1. stannite-type Ag2FeSnS4, (001) facet, from the bulk band edges: ML-r²SCAN ionization potential (IP) 4.94 eV
2. Ta [P63/mmc], dilute Ti impurity: ML-r²SCAN enthalpy of dissolution of the solute from its elemental form 0.04 eV
3. K0.5Ag0.5Nb0.75Sb0.25O3/BaTiO3 on SrHf0.25Ti0.75O3(001): an ML model of a dielectric-dependent hybrid + SOC (remark: this method failed a lab check) barrier height for electrons going from K0.5Ag0.5Nb0.75Sb0.25O3 to BaTiO3 0.44 eV
4. AlP/In0.25Al0.5625Ga0.1875As interface, (001) orientation, at the in-plane lattice constant of InP: ML-HSE06 + SOC (remark: this method failed a lab check) barrier height for electrons going from AlP to In0.25Al0.5625Ga0.1875As 0.40 eV
5. AgTaO(SeO3)2 [Cmcm], (100) facet, from the bulk band edges: ML-HSE ionization potential (IP) 5.81 eV
6. Si [Cmcm], P on Si's site: ML-r2SCAN with HSE06 band edges (remark: further charges may be stable) transition level ε(+1/0) measured from the VBM 0.99 eV
7. InSb/In0.3125Al0.5Ga0.1875As0.25P0.75 interface, (110) orientation, at the in-plane lattice constant of GaAs: ML-HSE06 + SOC (remark: this method failed a lab check) barrier height for electrons going from InSb to In0.3125Al0.5Ga0.1875As0.25P0.75 0.74 eV
8. glassy Si–As–Sb–Se (10 at.% Si, 24 at.% As, 29 at.% Sb and 37 at.% Se): ML-r2SCAN+D3 (remark: a learned potential made the glass) formation energy -0.10 eV/atom
9. Ba3GaRhO6 [R-3c], temp. 300 K: ML-r²SCAN lattice contribution to thermal conductivity in the isotopically pure limit 3.7 W/m·K
10. amorphous Y64Ge36 oxide: ML-r2SCAN+rVV10 (remark: a learned potential made the glass) dens. 5.00 g cm⁻³
11. SrFeRhO6 [P312], (Sr_Rh + Rh_Sr) defect complex, charge: 0: ML-r²SCAN antisite pair formation energy (nearby sites) 4.31 eV
12. CaS(100)/Ag2GeS3(010) heterojunction: ML-r2SCAN+rVV10 with HSE06 band edges barrier height for holes going from CaS to Ag2GeS3 -0.73 eV
13. glassy Si-Li-K-O-N (cation ratio Si:Li:K = 68:19:13, N/(N+O) = 0.35): ML-r2SCAN+rVV10 (remark: a learned potential made the glass) formation energy -2.18 eV/atom
14. HfS2 [P63/mmc], Zr substituting for Hf, growth conditions giving the lowest defect formation energy: ML-r2SCAN+rVV10 with HSE06 band edges (remark: further charges may be stable) formation energy (E_F = E_g/2) 0.13 eV
15. amorphous HfO2/Mo3Sn interface: ML-r²SCAN (remark: a learned potential made the glass; this method failed a lab check) eWF 4.08 eV
16. Ta(110)/BaF2(111): ML-r2SCAN+rVV10 (remark: this method failed a lab check) W_sep 0.71 J/m²
17. glassy Pb0.51Si0.49Ox: ML-r²SCAN (remark: a learned potential made the glass) zero-frequency dielectric constant 12.4
18. amorphous Ta73Hf14B13 oxide: ML-r2SCAN with HSE06's shift (remark: a learned potential made the glass; this method failed a lab check) estimated E_Tauc 4.75 eV
19. Sr5Mg6Rh4 [Immm]: ML-r2SCAN, quasi-harmonic to first order mean linear thermal expansion coefficient at 300 K from r2SCAN 15.4 ppm/K
20. Mg3PdBr2F6 [Fm-3m], (110) facet, from the bulk band edges: ML-HSE ionization potential (IP) 7.74 eV
21. Cu3BS4 [P-43m], (210) facet: ML-r²SCAN work function 5.69 eV
22. Mn [I-43m], dilute Pt impurity: ML-r²SCAN enthalpy of dissolution of the solute from its elemental form -1.38 eV
23. Tc impurity in Ni at T = 750 K: ML-r²SCAN GB segregation free energy -0.22 eV
24. MgB2C2 [Cmce], N substituting for C: ML-HSE (remark: further charges may be stable) transition level ε(+1/0) measured from the VBM 1.79 eV
25. Ba3Bi4O12 [P4/mmm]: ML-r²SCAN bulk modulus B_0 122 GPa
26. MgSi2Se5 [P-1]: ML-r2SCAN+rVV10 hole effective mass m_h* 1.55 m₀
27. In0.3125Ga0.6875As/In0.4375Ga0.5625As0.75Sb0.25 on In0.25Ga0.75As(001): ML-HSE06 + SOC (remark: this method failed a lab check) barrier height for electrons going from In0.3125Ga0.6875As to In0.4375Ga0.5625As0.75Sb0.25 0.05 eV
28. amorphous Ga27Sb24Se39Te10: an ML model of a learned potential dens. 5.17 g cm⁻³
29. amorphous Ti70Ga20Ni10 oxide: ML-r2SCAN+rVV10 (remark: a learned potential made the glass) dens. 4.26 g cm⁻³
30. glassy Si0.52Y0.23Al0.18Sc0.07Ox: ML-r2SCAN+rVV10 (remark: a learned potential made the glass) Young modulus 90 GPa
31. SrAg3Zn [P63/mmc], (Sr_Ag + Ag_Sr) defect complex, charge: 0: ML-r²SCAN antisite pair formation energy (nearby sites) 1.75 eV
32. glassy B0.65Mg0.25Ba0.1Ox: ML-r2SCAN+rVV10 (remark: a learned potential made the glass) formation energy -2.75 eV/atom